Surrogate-model predictions

Task: estimate the ML-DFT-HSE06 result for calcium at the aluminum position paired with a nitrogen interstitial in AlN.
Answer: Eb for (Ca_Al–Nᵢ)²⁺ from Ca_Al⁰ + Nᵢ²⁺ (energy cost of separating the pair) 1.77 eV

Q: What does ML-estimated DFT-HSE06 give for iron at the gallium position paired with silicon at the gallium position in GaAs?
A: The Eb for EF at midgap (energy cost of separating the pair) is 0.34 eV.

Task: estimate the ML-estimated DFT-HSE06 result for beryllium at the indium position paired with germanium at the indium position in c-In₂O₃ (remark: shallow levels aren't counted).
Answer: (+/0) level relative to the valence band maximum 0.96 eV

Q: What does ML-estimated DFT-HSE06 give for H migration by the interstitial mechanism in ZnTe [F-43m] (zinc-blende, charge -1)?
A: The migration barrier is 0.88 eV.

Q: What does ML-DFT-HSE06 give for aluminum at the silicon position paired with yttrium at the carbon position in 3C-SiC [F4̄3m]?
A: The Eb for (Al_Si–Y_C)⁺ from Al_Si⁻ + Y_C²⁺ (energy cost of separating the pair) is 1.64 eV.

Task: estimate the surrogate DFT-HSE06 result for Va_Se-mediated S_Se diffusion in ZnSe (+2 charge state).
Answer: migration barrier 1.54 eV

Q: What does ML-DFT-r2SCAN give for migration of the zirconium interstitial in ZnS [F4̄3m] (zinc-blende, +4 charge state)?
A: The migration barrier is 1.85 eV.

Q: What does surrogate DFT-HSE06 give for silicon at the oxygen position paired with an interstitial hydrogen atom in rutile TiO₂?
A: The Eb for (Si_O–Hᵢ)⁰ from Si_O⁻ + Hᵢ⁺ (energy cost of separating the pair) is 0.35 eV.

Q: What does ML-predicted DFT-HSE06 give for interstitial Fe next to interstitial N in HfZrO4 [Pc] (an ordered alloy)?
A: The Eb for neutral defects (energy cost of separating the pair) is 1.75 eV.

Q: What does estimated DFT-HSE06 give for magnesium at the tungsten position paired with an interstitial manganese atom in 2H-WSe₂?
A: The Eb for (Mg_W–Mnᵢ)⁺ from Mg_W⁻ + Mnᵢ²⁺ (energy cost of separating the pair) is 2.56 eV.

Q: What does surrogate DFT-HSE06 give for silver at the molybdenum position paired with an interstitial chromium atom in 2H-MoS₂?
A: The Eb for (Ag_Mo–Crᵢ)⁰ from Ag_Mo⁻ + Crᵢ⁺ (energy cost of separating the pair) is 2.08 eV.

Q: What does ML-estimated DFT-HSE06 give for arsenic at the indium position paired with sulfur at the phosphorus position in InP?
A: The Eb for (As_In–S_P)⁺ from As_In⁰ + S_P⁺ (energy cost of separating the pair) is 0.71 eV.